Source of all values: a machine-learned model estimating the named method's output, not calculations or measurements. Some random noise has been added.

With the ML-r2SCAN functional, the interfacial segregation energy for the Al_Si substitutional defect at the interface of Er (hcp) on SiGe(001) (remark: an idealized interface) works out to -0.65 eV.
Modelling Ta(110) bonded to B-type pentoxide-type Ta2O5(100) with 7.5e14 atoms/cm² of C in between (remark: this method failed a lab check: a work of adhesion's change between two substrates) with ML-r2SCAN+rVV10, one finds that the work of separation (relaxed, with the impurity staying on whichever surface gives the lower energy) is 1.25 J/m2.
System: a vacancy decorated with one Al and one Si on adjacent substitutional sites in Ge (Fd-3m); functional: ML-HSE06; overall cluster binding energy (all species neutral, positive when more stable than the fully separated parts): 0.9 eV.
For reference, the ML-r2SCAN dopant segregation energy (positive if the dopant prefers the semiconductor interior to every interface site) for the Y2In/Si(111) heterointerface hosting the In-on-Si substitution (remark: an idealized interface) is -2.01 eV.
According to ML-r2SCAN+rVV10, the relaxed separation work for a layer of Cu(001) on a substrate of ruthenium diboride-type RuB2(110) with Cr at 0.57 monolayer coverage sandwiched between them (remark: this method has passed no lab check, and failed one on pairs that react) equals 4.2 J/m².
Result for the Pd_i defect trapped by the vacancy-centred Si3V cluster in Ge, ML-HSE06 level, sequential binding energy (energy with which the preformed neutral cluster holds one further neutral interstitial): about 4.1 eV.
With the ML-r2SCAN functional, the segregation energy (energy change on moving the dopant from inside the semiconductor to its most stable interface site) for substitutional Ge on the Si site at the interface between V3Ge (relaxed from COD 1538974) and Si(001) (remark: an idealized interface) works out to 0.0 eV.
Method: ML-r2SCAN+rVV10; property: relaxed separation energy per unit area; structure: an overlayer of Ag(111) on Mo-ended Mo2B(001) (CuAl2 structure) with N at an areal density of 9.8 nm^-2 at the buried interface (remark: this method has passed no lab check, and failed one on pairs that react); value: 1.4 J/m².
The ML-HSE06 value of the association energy (energy released on pairing, with all species neutral) for In occupying one Si site immediately neighbouring Sn substituting for Si in SiGe is 0.35 eV.
Within ML-HSE06, the pair binding energy (neutral charge states, negative if unbound) for a defect pair in MoS2 (P63/mmc) with the Cl_S substitutional defect next to the Pt-on-Mo substitution comes to 2.2 eV.
Going by ML-HSE06, the neutral-pair binding energy (positive when the pair is more stable than its separate neutral parts) for BN (F-43m) containing the P_N substitutional defect and an interstitial Mn atom as nearest neighbours should be 1.07 eV.
According to ML-HSE06, the neutral binding energy (referenced to the two isolated neutral defects, positive if pairing is favoured) for Nb at a site normally held by Si and Mn at an interstitial site in adjacent positions in the SiGe, ordered as zinc blende (the real alloy is random) lattice equals 1.4 eV.
